formula & symmetry & functional & average sound velocity [km/s] \\
\hline
orthorhombic Y$_4$Pd$_3$Pt intermetallic & Pmm2 & ML-r2SCAN & 2.12 \\
orthorhombic UNiRhIn intermetallic & Pmma & ML-r2SCAN & 1.98 \\
monoclinic O$_2$Sr$_3$Y$_4$ & C2/m & ML-r2SCAN & 2.55 \\
hexagonal ZrNiIr intermetallic & P6$_3$/mmc & ML-r2SCAN & 2.78 \\
tetragonal scandium magnesium nitride Sc$_2$MgN$_2$ & I4/mmm & ML-r2SCAN & 5.85 \\
monoclinic Hg(NF$_6$)F & P2$_1$/c & ML-r2SCAN+rVV10 & 1.23 \\
HfNiAs2 & I4mm & ML-r2SCAN & 2.78 \\
orthorhombic La$_4$MgFe$_8$ intermetallic & Pmm2 & ML-r2SCAN & 2.09 \\